# Estimates from a network trained on simulations for possibly hypothetical materials (not simulated directly)

Calculations on BaSrTmF₇ (P2₁/c, No. 14) with ML-r2SCAN (remark: 4f levels left out) yield a predicted band-gap energy of 7.60 eV.

Calculations on LuNb7O19 (P1) (temperature: 300) with ML-r2SCAN yield a lattice contribution to the thermal conductivity at 300 K (directional average, single isotope per element, r2SCAN + BTE) of 2.60 W/(m K).

Calculations on V2AlC on Si(110) with ML-r2SCAN yield an interfacial energy σ of 0.45 J m⁻².

With ML-r2SCAN+rVV10, we obtain for a neutral nickel vacancy defect in ScNiSb (F4̄3m, No. 216) (nickel-rich environment) a formation enthalpy of 1.11 eV.

With ML-r2SCAN+rVV10 with HSE06 band edges, we obtain for Pb(111) on B2O3(01−11) (trigonal boria structure) an n-type SBH of 2.64 eV.

With ML-r2SCAN+rVV10 with HSE06 band edges, we obtain for the Au(111) (Fm3̄m)/SnNb₂O₆(111̄) (C2/c) contact, lattice match 2 (remark: this method failed a lab check) an n-type SBH of 1.03 eV.

Calculations on P4/mmm TiAl(101) on R3c BiAlO3(11-20) with ML-r2SCAN+rVV10 with HSE06 band edges (remark: this method failed a lab check) yield an n-type SBH of 0.69 eV.

With ML-r2SCAN+rVV10, we obtain for C14H20N6O8S2Ni (P-1) an effective mass of holes of 8.9 m₀.

With ML-r2SCAN+rVV10, we obtain for amorphous Sb45B38Zr17 at 2.251 g/cm³ (remark: a learned potential made the glass) a Young's modulus of elasticity of 79 GPa.

Calculations on CsKCuPO₄ (P2₁/c, No. 14) with ML-r2SCAN, quasi-harmonic to first order yield a direction-averaged linear expansion coefficient αL(300 K) computed with the r2SCAN functional of 22.5 ppm/°C.

With ML-r2SCAN, we obtain for Co₂ZrIn (Fm3̄m, No. 225) a predicted band-gap energy of 0.00 eV.

Calculations on ScWGe2 (I4/mmm) with ML-r2SCAN yield a G of 74 GPa.

Calculations on a-SiO₂ covered by HfSc with ML-r2SCAN (remark: a learned potential made the glass) yield an unrelaxed work of separation of 3.64 J m⁻².

With ML-r2SCAN+rVV10, we obtain for C₁₈H₁₃BrSe (P1̄, No. 2) an effective mass of holes of 6.4 m₀.

Calculations on the junction between La₀.₅Y₀.₅Al₀.₂₅Sc₀.₇₅O₃ and Ba₀.₅Ca₀.₅SnO₃ (substrate: PbTiO₃(001)) with an ML model of a dielectric-dependent hybrid + SOC (remark: this method failed a lab check) yield a conduction band offset Ec(Ba₀.₅Ca₀.₅SnO₃) − Ec(La₀.₅Y₀.₅Al₀.₂₅Sc₀.₇₅O₃) of -2.96 eV.

Calculations on the interface between PtSn and CdTe(001) with ML-r2SCAN with HSE06 band edges (remark: this method failed a lab check) yield an n-type SBH of 0.39 eV.

With ML-HSE06, we obtain for a chlorine vacancy defect in MgCl₂ (magnesium dichloride) (Ibam, No. 72) (remark: further charges may be stable) an ε(0/+) − Ev of 4.62 eV.

With ML-r2SCAN, we obtain for IrZrMnCo₃(0001) surface (R3m, No. 160) a specific surface energy of 2.40 J m⁻².

Calculations on RuAl₂FeN₄ (I4̄, No. 82) with ML-r2SCAN yield a predicted band-gap energy of 0.00 eV.

With ML-r2SCAN+rVV10, we obtain for NiTe₂/α-In₂Se₃ monolayer (octahedral In down) an unrelaxed work of separation W_sep of 0.32 J m⁻².

Calculations on Nb₂CS₂/PdS₂ monolayer with ML-r2SCAN+rVV10 with HSE06 band edges (remark: this method failed a lab check) yield an n-type SBH of 1.51 eV.

With ML-r2SCAN+rVV10, we obtain for bilayer La2PBr2 (remark: this method failed a lab check) a W_sep of 0.203 J m⁻².

With ML-r2SCAN, we obtain for a single Mn ↔ Ge site swap in YMn₂GeN (Cmcm, No. 63) (charge: 0) a ΔE for site exchange of a nearby atom pair of 2.60 eV.

Calculations on amorphous Sr0.6Nb0.4O1.6 on 3C-SiC with ML-r2SCAN with hybrid band edges (remark: a learned potential made the glass; this method failed a lab check) yield a conduction band offset (Sr₀.₆Nb₀.₄O₁.₆ relative to 3C-SiC) of 2.23 eV.